# ML estimates for real and hypothetical materials

At the ML-r2SCAN+rVV10 with HSE06 band edges level, a La(Pb) center in lead sulfide (PbS) in #225 (Δμ at the growth limit of lowest defect ΔH_f) (remark: further charges may be stable) shows a formation energy (E_F = E_g/2) of -0.22 eV.

According to ML-DFT-r2SCAN, the Ir3Nb–a-Al2O3 interface, with 2 O/nm² at the interface (remark: a learned potential made the glass; this method failed a lab check) has a WF_eff of 4.89 eV.

According to ML-r2SCAN+rVV10, CuZn(110) on TaB(101) (CrB structure) (remark: this method failed a lab check) has an ideal work of separation (W_sep) of 3.35 J m⁻².

At the ML-DFT-HSE06 level, Tl3CeY2S6 in #12 shows a predicted band-gap energy of 2.60 eV.

At the ML-HSE06 + SOC level, an In0.4375Ga0.5625As/Si0.125Ge0.875 heterostructure grown on InP(001) (remark: this method failed a lab check) shows a valence band offset (In0.4375Ga0.5625As relative to Si0.125Ge0.875) of -0.55 eV.

At the ML-r2SCAN+rVV10 with HSE06 band edges level, CoAl(110)/lithium metasilicate-structured Li2SiO3(100) shows a φ_Bn of 3.39 eV.

At the ML model of a dielectric-dependent hybrid + SOC level, a β-Al0.75Ga1.25O3/β-Al1.25In0.5Ga0.25O3 heterostructure grown on β-Ga2O3(−201) (remark: this method failed a lab check) shows a conduction band offset (β-Al1.25In0.5Ga0.25O3 relative to β-Al0.75Ga1.25O3) of 0.05 eV.

At the ML-r2SCAN+rVV10 level, Al(001)/ζ-Fe2N-structured V2C(111) (remark: this method failed a lab check) shows an ideal work of separation (W_sep) of 3.20 J m⁻².